{"formula": "non-crystalline Al0.77Zr0.23O1.615", "xc": "ML-r2SCAN+rVV10", "remark": "a learned potential made the glass", "dens. [g cm⁻³]": 3.82}
{"formula": "non-crystalline ZnO-SnO2-Ga2O3-Al2O3 (29.2 mol% SnO2, 8.4 mol% Ga2O3 and 3.9 mol% Al2O3, balance ZnO)", "xc": "ML-r2SCAN+rVV10", "remark": "a learned potential made the glass", "dens. [g cm⁻³]": 5.74}
{"formula": "non-crystalline As51Bi16Se33", "xc": "ML-r2SCAN+rVV10", "remark": "a learned potential made the glass", "dens. [g cm⁻³]": 5.29}
{"formula": "amorphous Sb16Zr9Te32Se43", "xc": "ML-r2SCAN+rVV10", "remark": "a learned potential made the glass", "dens. [g cm⁻³]": 5.29}
{"formula": "non-crystalline Sn0.81La0.12Ti0.07O1.94", "xc": "ML-r2SCAN+rVV10", "remark": "a learned potential made the glass", "dens. [g cm⁻³]": 6.36}
{"formula": "amorphous Si69Al24Ca7 oxynitride with 37% N", "xc": "ML-r2SCAN+rVV10", "remark": "a learned potential made the glass", "dens. [g cm⁻³]": 2.79}
{"formula": "amorphous Al47Ga29La17Ni7 oxynitride with 17% N", "xc": "ML-r2SCAN+rVV10", "remark": "a learned potential made the glass", "dens. [g cm⁻³]": 4.52}
{"formula": "non-crystalline S20Si49Te31", "xc": "ML-r2SCAN+rVV10", "remark": "a learned potential made the glass", "dens. [g cm⁻³]": 3.36}
{"formula": "non-crystalline MgO-TiO2-ZrO2-SiO2 (24 mol% TiO2, 24 mol% ZrO2 and 17 mol% SiO2, balance MgO)", "xc": "ML-r2SCAN+rVV10", "remark": "a learned potential made the glass", "dens. [g cm⁻³]": 3.85}
{"formula": "a-Fe0.7Ni0.2B0.1", "xc": "ML-r2SCAN", "remark": "a learned potential made the glass", "dens. [g cm⁻³]": 7.74}
{"formula": "non-crystalline S23Sb22Se28Te27", "xc": "ML-r2SCAN+rVV10", "remark": "a learned potential made the glass", "dens. [g cm⁻³]": 4.88}
{"formula": "amorphous Lu70Mg30 oxide", "xc": "ML-r2SCAN+rVV10", "remark": "a learned potential made the glass", "dens. [g cm⁻³]": 7.90}
{"formula": "amorphous Fe62Si18Ta11P9", "xc": "ML-r2SCAN", "remark": "a learned potential made the glass", "dens. [g cm⁻³]": 8.32}
{"formula": "non-crystalline As5S27Te68", "xc": "ML-r2SCAN+rVV10", "remark": "a learned potential made the glass", "dens. [g cm⁻³]": 4.99}
{"formula": "non-crystalline SiO2/Nb2O5/Al2O3-doped TeO2 (10.9 mol% SiO2, 6.6 mol% Nb2O5 and 2.7 mol% Al2O3)", "xc": "ML-r2SCAN+rVV10", "remark": "a learned potential made the glass", "dens. [g cm⁻³]": 5.07}
{"formula": "amorphous Fe75Co18P7", "xc": "ML-r2SCAN", "remark": "a learned potential made the glass", "dens. [g cm⁻³]": 7.65}
{"formula": "amorphous Ta34Pt34Si32 oxide", "xc": "ML-r2SCAN+rVV10", "remark": "a learned potential made the glass", "dens. [g cm⁻³]": 5.92}
{"formula": "non-crystalline Ga2O3-CaO-ZnO (32.6 mol% CaO and 19.3 mol% ZnO, balance Ga2O3)", "xc": "ML-r2SCAN+rVV10", "remark": "a learned potential made the glass", "dens. [g cm⁻³]": 4.67}
{"formula": "non-crystalline Lu2O3/SiO2-doped HfO2 (11.7 mol% Lu2O3 and 6.7 mol% SiO2)", "xc": "ML-r2SCAN+rVV10", "remark": "a learned potential made the glass", "dens. [g cm⁻³]": 9.03}
{"formula": "amorphous Ta63Si20Hf17 oxynitride with 40% N", "xc": "ML-r2SCAN+rVV10", "remark": "a learned potential made the glass", "dens. [g cm⁻³]": 7.99}
{"formula": "non-crystalline GeO2-Li2O-B2O3 (22.3 mol% Li2O and 21.6 mol% B2O3, balance GeO2)", "xc": "ML-r2SCAN+rVV10", "remark": "a learned potential made the glass", "dens. [g cm⁻³]": 3.24}
{"formula": "non-crystalline HfO2-La2O3 (29 mol% La2O3, balance HfO2)", "xc": "ML-r2SCAN+rVV10", "remark": "a learned potential made the glass", "dens. [g cm⁻³]": 7.87}
{"formula": "non-crystalline B2O3-SnO2 (39.9 mol% B2O3, balance SnO2)", "xc": "ML-r2SCAN+rVV10", "remark": "a learned potential made the glass", "dens. [g cm⁻³]": 4.30}
{"formula": "non-crystalline SiO2-CaO-TiO2 (14 mol% CaO and 12 mol% TiO2, balance SiO2)", "xc": "ML-r2SCAN+rVV10", "remark": "a learned potential made the glass", "dens. [g cm⁻³]": 2.52}
{"formula": "non-crystalline B33Co31Fe21Si15", "xc": "ML-r2SCAN", "remark": "a learned potential made the glass", "dens. [g cm⁻³]": 6.83}
{"formula": "amorphous Fe70Al30 oxide", "xc": "ML-r2SCAN+rVV10", "remark": "a learned potential made the glass", "dens. [g cm⁻³]": 4.55}
{"formula": "amorphous Fe58P25B17", "xc": "ML-r2SCAN", "remark": "a learned potential made the glass", "dens. [g cm⁻³]": 6.42}
{"formula": "amorphous Zr37La33C30 oxide", "xc": "ML-r2SCAN+rVV10", "remark": "a learned potential made the glass", "dens. [g cm⁻³]": 5.32}
{"formula": "non-crystalline Ge10In21Se69", "xc": "ML-r2SCAN+rVV10", "remark": "a learned potential made the glass", "dens. [g cm⁻³]": 4.92}
{"formula": "non-crystalline B2O3-Al2O3-SiO2-La2O3 (27.4 mol% B2O3, 22.6 mol% Al2O3 and 11.3 mol% La2O3, balance SiO2)", "xc": "ML-r2SCAN+rVV10", "remark": "a learned potential made the glass", "dens. [g cm⁻³]": 3.11}
{"formula": "non-crystalline Ge40S23Sb6Te31", "xc": "ML-r2SCAN+rVV10", "remark": "a learned potential made the glass", "dens. [g cm⁻³]": 4.82}
{"formula": "non-crystalline Zr0.77Ba0.23OxNy (N/(N+O) = 0.36)", "xc": "ML-r2SCAN+rVV10", "remark": "a learned potential made the glass", "dens. [g cm⁻³]": 5.39}